According to ML-DFT-r2SCAN, Pd$_2$SrGe (Pnma, No. 62) has an unscreened plasma energy (minimum over polarisation directions) of 2.69 eV.

According to ML-DFT-r2SCAN, Si$_6$Zn$_2$C (P$\bar{6}$2m, No. 189) has a minimum unscreened plasma frequency of 1.86 eV.

At the ML-DFT-r2SCAN level, Al$_3$Gd$_3$Si$_2$ (Cmcm, No. 63) shows an optical reflectivity R at 550 nm of 48.6 %.

According to ML-r²SCAN+rVV10, Fm-3m Ir(111) on Pm-3m BaSnO3(100) has a shortest interfacial contact distance of 2.17 Å.